Output of a DFT surrogate for known or invented materials (not simulated directly):

1. Sr2PdMn4Ge3 in P-4m2: ML-DFT (r2SCAN) B 65 GPa
2. GeSbSe4 in Imm2: ML-r2SCAN+rVV10 B 24 GPa
3. ordered Y2CTe0.5Se0.5 in P-6m2: ML-DFT (r2SCAN) B 99 GPa
4. TiTa5Ge4 in P4/mmm: ML-DFT (r2SCAN) B 184 GPa
5. Y5Fe3CuNi6Pt in Cmmm: ML-DFT (r2SCAN) B 116 GPa
6. CoY2O6 in P-31m: ML-r2SCAN+U+rVV10 B 143 GPa
7. Ag4AuV5 in P4/mmm: ML-DFT (r2SCAN) B 111 GPa
8. Rh5Ge in C2/m: ML-DFT (r2SCAN) B 252 GPa